Neural-network predictions (not simulated directly)

| crystal | symmetry | case | functional | result |
|---|---|---|---|---|
| As₂TeSeS | P2₁/m | - | ML-DFT (r2SCAN) | mass-specific isochoric heat capacity at 298 K 0.308 kJ/(kg K) |
| Sr3Te2O9 | P63/mmc | at 300 K | ML-DFT (r2SCAN) | constant-volume heat capacity 2.26 MJ/(m³ K) |
| KAgSeO4 | P31c | - | ML-r2SCAN shifted to the HSE06 gap | estimated absorption edge offset above Eg 0.711 eV |
| Pt₂Sn | P4/nmm | - | ML-DFT (r2SCAN) | absorptive part of the interband relative permittivity at 0.75 eV 44.1 |